Rough figures, taken from calculations and perturbed at random.

The site energy inside Si0.75Ge0.25 with respect to that inside Si that approximate hybrid DFT (HSE06) assigns to Cl (interstitial) at the boundary between the Si0.75Ge0.25 layer and the underlying Si(001) (1.69×10¹⁴ atoms/cm²) (remark: the alloy is an ordered stand-in) is -0.10 eV.
Result for Be_Ga or Be_In at the In0.25Ga0.75N/GaN(0001) interface (2.85×10¹⁴ atoms/cm²), approximate hybrid DFT (HSE06) level, impurity transfer energy from bulk GaN to bulk In0.25Ga0.75N: -0.3 eV.
Entry for selenium substituted for arsenic at the interface of Al0.25Ga0.75As grown on GaAs(001) (1.56×10¹⁴ atoms/cm²): approximate DFT (r2SCAN) impurity transfer energy from bulk GaAs to bulk Al0.25Ga0.75As = about -0.1 eV.
Estimated impurity transfer energy from bulk GaAs to bulk Al0.25Ga0.75As for oxygen substituted for arsenic at the interface of Al0.25Ga0.75As grown on GaAs(001) (1.56×10¹⁴ atoms/cm²) (approximate hybrid DFT (HSE06)): about -0.48 eV.
We consider substitutional Zn on Ge or Si sites at the Si/Si0.75Ge0.25(001) heterointerface (1.66×10¹⁴ atoms/cm²) (remark: the alloy is an ordered stand-in), for which the approximate hybrid DFT (HSE06) partitioning energy (bulk Si minus bulk Si0.75Ge0.25) is about 0.2 eV.
Applied to sulfur substituted for nitrogen at the interface of AlN grown on GaN(0001) (2.85×10¹⁴ atoms/cm²), approximate DFT (r2SCAN) gives the impurity transfer energy from bulk GaN to bulk AlN as about 0.65 eV.
With the approximate DFT (r2SCAN) functional, the site energy inside Si0.5Ge0.5 with respect to that inside Si for C in place of Ge or Si at the interface of Si0.5Ge0.5 on Si(110) (1.19×10¹⁴ per cm²) (remark: the alloy is an ordered stand-in) works out to 0.0 eV.
With approximate hybrid DFT (HSE06), the site energy inside Si0.75Ge0.25 with respect to that inside Si for Se in place of Ge or Si at the interface of Si0.75Ge0.25 on Si(110) (1.19×10¹⁴ per cm²) (remark: the alloy is an ordered stand-in) is 0.0 eV.
